# Output of a DFT surrogate

crystal  space group  case  method  result
LiSmO2  Pnma  temperature: 300 K  ML-DFT (r2SCAN)  isotopically pure κph 4.4 W m-1 K-1
NiHfO3  R3c  -  ML-DFT (r2SCAN)  average lattice thermal conductivity κL at room temperature without isotope scattering (Boltzmann transport equation, r2SCAN) 11.4 W m-1 K-1
strontium pyroniobate (Sr2Nb2O7)  Cmcm  -  ML-DFT (r2SCAN)  average lattice thermal conductivity κL at room temperature without isotope scattering (Boltzmann transport equation, r2SCAN) 3.14 W m-1 K-1
BaCo2F6  P-31m  temperature: 300 K  ML-r2SCAN+U  isotopically pure κph 2.60 W m-1 K-1
Sr6ScRh(BO3)6  R-3  temperature: 300 K  ML-DFT (r2SCAN)  isotopically pure κph 2.64 W m-1 K-1
CsSm3F10  P63mc  temperature: 300 K  ML-DFT (r2SCAN)  isotopically pure κph 1.64 W m-1 K-1
La(GeN2)Cl  P21/m  temperature: 300 K  ML-DFT (r2SCAN)  isotopically pure κph 4.3 W m-1 K-1
Ga8Ge8Se7S  Pmm2  -  ML-DFT (r2SCAN)  average lattice thermal conductivity κL at room temperature without isotope scattering (Boltzmann transport equation, r2SCAN) 9.6 W m-1 K-1
Y6NpO12  R-3  temperature: 300 K  ML-DFT (r2SCAN)  isotopically pure κph 5.9 W m-1 K-1
MgSnO3  R-3  at 300 K  ML-DFT (r2SCAN)  isotopically pure κph 13.9 W m-1 K-1
AlPSe2S2  P1  temperature: 300 K  ML-r2SCAN+rVV10  isotopically pure κph 5.5 W m-1 K-1
thulium aluminum garnet (Tm3Al5O12)  -  temperature: 300  ML-DFT (r2SCAN)  average lattice thermal conductivity κL at room temperature without isotope scattering (Boltzmann transport equation, r2SCAN) 7.7 W m-1 K-1